These calculated values have been blurred a little, so none is exact

Compound & Space group & Case & Theory & Remark & Result \\
\hline
m-hafnium dioxide & - & substitutional Si impurity at the Hf site adjacent to a F interstitial & approximate HSE06 & some electrons of Si_Hf–F_i(-3) may be the host's own; Si_Hf–F_i can rearrange into a lower defect; some electrons of Si_Hf(-2) may be the host's own; F_i can rearrange into a lower defect & pair binding energy for $\mathrm{Si_{Hf}}^{-2}$ + $\mathrm{F_{i}}^{-1}$ ⇌ ($\mathrm{Si_{Hf}}$-$\mathrm{F_{i}}$)$^{-3}$ (energy cost of separating the pair) 0.13 eV \\
c-boron nitride & - & substitutional C impurity at the N site adjacent to a substitutional O impurity at the N site & approximate HSE06 & - & pair binding energy for neutral defects (energy cost of separating the pair) 5.52 eV \\
monoclinic HfZrO$_4$ (hafnium zirconate) & Pc & substitutional F impurity at the O site adjacent to a substitutional W impurity at the Hf site, ordered alloy phase & approximate HSE06 & some electrons of F_O–W_Hf(-5) may be the host's own; F_O–W_Hf(-5) may not be converged; some electrons of W_Hf(-4) may be the host's own & pair binding energy for $\mathrm{F_{O}}^{-1}$ + $\mathrm{W_{Hf}}^{-4}$ ⇌ ($\mathrm{F_{O}}$-$\mathrm{W_{Hf}}$)$^{-5}$ (energy cost of separating the pair) 1.01 eV \\
rutile titania & P4$_2$/mnm & H interstitial adjacent to a H interstitial & approximate HSE06 & sensitive to the host's soft mode & pair binding energy for $\mathrm{H_{i}}^{+1}$ + $\mathrm{H_{i}}^{+1}$ ⇌ ($\mathrm{H_{i}}$-$\mathrm{H_{i}}$)$^{+2}$ (energy cost of separating the pair) 0.39 eV \\